Mg2PdCu (P21/m); ML-r2SCAN meta-GGA; phonon-limited resistivity at 300 K: 5.3 μΩ cm
monolayer SnS on TiN(100); ML-r2SCAN+rVV10 with HSE06 band edges (remark: this method failed a lab check); electron barrier: 0.27 eV
rhombohedral BCu₃Al₄ (R-3m); ML-r2SCAN meta-GGA; predicted band gap: 0.00 eV
orthorhombic BaGeO₃ (barium germanate) (Amm2), (2 1 1) slab; ML-r2SCAN meta-GGA; surface energy: 0.73 J/m²
orthorhombic BaSc₂Se₄ (Cmcm); ML-r2SCANh; predicted band gap: 1.44 eV
hexagonal Ba₉Hf₄Zr₃Te₂O₂₇ (P6₃/mmc), 300 K; ML-r2SCAN meta-GGA; isotopically pure lattice thermal conductivity: 1.74 W/(m K)
film of orthorhombic CsPbBr₃(010) on NaRhO₂(10-14); ML-r2SCAN+rVV10 with HSE06 band edges; valence offset (film less substrate): -0.04 eV
Mg3HgTe4 (P-43m), N on Te's site, in the growth that favours it most; ML-r2SCAN+rVV10 with HSE06 band edges (remark: further charges may be stable); formation energy with Fermi level in mid gap: 2.71 eV
La3N2 (R-3m), (01-15) surface; ML-r2SCAN meta-GGA; adsorption energy of OH by r2SCAN: -2.64 eV
Pr7C3I10 (P-1); ML-r2SCAN+rVV10; formation energy: -1.37 eV per atom
rhombohedral MgCO₃ (magnesium carbonate) (R3c), Hᵢ; an ML model of the study of a defect (r2SCAN, against HSE06's band edges) (remark: further charges may be stable); defect's formation energy in mid-gap, under the growth that favours it: 2.12 eV
monoclinic Ba₂Ni₆ZnSb (C2/m); ML-r2SCAN meta-GGA; formation energy: -0.18 eV per atom